Estimated by a model fitted to DFT

R-3m B6O(10-11) on I-4 InPS4(100) by ML-r2SCAN+rVV10 -> work of separation W_sep 1.83 J m⁻²
film of tetragonal scandium vanadate (100) on trigonal tellurium(101̄0) by ML-r2SCAN+rVV10 -> work of separation W_sep 0.32 J m⁻²
film of tetragonal CoPt(001) on cubic potassium tantalate (100) by ML-r2SCAN+rVV10 (remark: this method failed a lab check: work of separation) -> work of separation W_sep 0.35 J m⁻²
film of cubic scandium trialuminide (100) on cubic VFeSb(100) by ML-r2SCAN+rVV10 (remark: this method failed a lab check: work of separation) -> work of separation W_sep 3.21 J m⁻²
Pm-3m Ba3SnO(100) on Fm-3m Au(100) by ML-r2SCAN+rVV10 -> work of separation W_sep 2.04 J m⁻²
film of cubic sodium bromide (100) on hexagonal lanthanum fluoride selenide (101̄0) by ML-r2SCAN+rVV10 -> work of separation W_sep 0.53 J m⁻²
film of hexagonal holmium(0001) on hexagonal zinc oxide (0001)A by ML-r2SCAN+rVV10 (remark: this method failed a lab check: work of separation) -> work of separation W_sep 4.02 J m⁻²
film of orthorhombic Pd₃S(111) on tetragonal Ti₅Te₄(110) by ML-r2SCAN+rVV10 -> work of separation W_sep 1.79 J m⁻²
film of hexagonal CoSn(202̄1) on cubic sodium sulfide (111) by ML-r2SCAN+rVV10 (remark: this method failed a lab check: work of separation) -> work of separation W_sep 0.39 J m⁻²
film of hexagonal osmium(0001) on hexagonal tantalum disulfide (0001) by ML-r2SCAN+rVV10 -> work of separation W_sep 1.98 J m⁻²
film of hexagonal tantalum disilicide (0001) on tetragonal barium trisulfide (100) by ML-r2SCAN+rVV10 (remark: this method failed a lab check: work of separation) -> work of separation W_sep 1.78 J m⁻²
film of tetragonal pentamolybdenum trisilicide (110) on trigonal gallium phosphate (101̄2) by ML-r2SCAN+rVV10 (remark: this method failed a lab check: work of separation) -> work of separation W_sep 2.3 J m⁻²
film of tetragonal indium(110) on hexagonal Hf₅Ge₃(101̄0) by ML-r2SCAN+rVV10 -> work of separation W_sep 2.62 J m⁻²
film of cubic HoRh(100) on cubic lead(111) by ML-r2SCAN+rVV10 -> work of separation W_sep 2.47 J m⁻²
film of trigonal titanium diselenide (0001) on hexagonal tungsten disulfide (0001) by ML-r2SCAN+rVV10 (remark: this method failed a lab check: work of separation) -> work of separation W_sep 0.3 J m⁻²
film of cubic iridium(100) on tetragonal TiAlN₂(001) [rock salt (100)] by ML-r2SCAN+rVV10 -> work of separation W_sep 4.11 J m⁻²
film of hexagonal barium nickelate (101̄0) on tetragonal lithium cyanamide (101) by ML-r2SCAN+rVV10 -> work of separation W_sep 0.73 J m⁻²
film of orthorhombic copper diselenide (010) on cubic barium zirconate (110) by ML-r2SCAN+rVV10 (remark: this method failed a lab check: work of separation) -> work of separation W_sep 0.48 J m⁻²
Pbcn W2C(010) on P63/mmc Ti(0001) by ML-r2SCAN+rVV10 -> work of separation W_sep 5.64 J m⁻²
silver(001)/spinel-type magnesium aluminate (001) interface by ML-r2SCAN+rVV10 (remark: this method failed a lab check: a work of adhesion's change between two substrates) -> work of separation W_sep 0.72 J m⁻²
P6/mmm LaGa2(0001) on Pbca ZnAs(001) by ML-r2SCAN+rVV10 (remark: this method failed a lab check: work of separation) -> work of separation W_sep 1.91 J m⁻²
Pnnm CuSe2(010) on C2/m CuAl(001) by ML-r2SCAN+rVV10 -> work of separation W_sep 1.7 J m⁻²
film of orthorhombic BaAg₂(121) on cubic lanthanum phosphide (100) by ML-r2SCAN+rVV10 (remark: this method failed a lab check: work of separation) -> work of separation W_sep 1.04 J m⁻²
copper(001)/bixbyite-type scandium oxide (110) interface by ML-r2SCAN+rVV10 (remark: this method failed a lab check: a work of adhesion's change between two substrates) -> work of separation W_sep 1.25 J m⁻²